About these data: all values are estimated by a machine-learned model of the named method and are neither calculated nor measured. Some random noise has been added.

If you need the segregation energy (negative when the best interface site is more stable than a site inside the semiconductor) for a single F interstitial placed at the ZrIr3-on-Si(111) interface (remark: an idealized interface), surrogate r2SCAN gives -1.7 eV.
The minimum segregation energy (interface minus semiconductor interior, at the most favourable site) that surrogate r2SCAN assigns to one Zn atom in an interstitial position at the TiGe2/Si(111) interface (remark: an idealized interface) is about -2.3 eV.
If surrogate r2SCAN is used for an interface between TaV2 and Si(110) containing an interstitial Al atom (remark: an idealized interface), the resulting interface segregation energy is -3.0 eV.
For the interfacial segregation energy for the Bi_Si substitutional defect at the junction of ScRh3 (relaxed from COD 2310176) and Si(110) (remark: an idealized interface), the surrogate r2SCAN value is -1.4 eV.
Within the surrogate r2SCAN approximation, the dopant segregation energy (positive if the dopant prefers the semiconductor interior to every interface site) for one P atom in place of a host Ge atom where Sc (hcp) meets Ge(001) (remark: an idealized interface) takes the value -1.7 eV.
Note on Bi substituting for Si at the buried interface of YGa6-covered Si(111) (remark: an idealized interface): interface segregation energy (referenced to the dopant inside the semiconductor, negative if the best interface site attracts it) with surrogate r2SCAN is about -0.8 eV.
At the surrogate r2SCAN level, the interface segregation energy (referenced to the dopant inside the semiconductor, negative if the best interface site attracts it) for an interface between Hf5Ga3 and SiGe(001) containing N on a host lattice site (remark: an idealized interface) is about -4.97 eV.
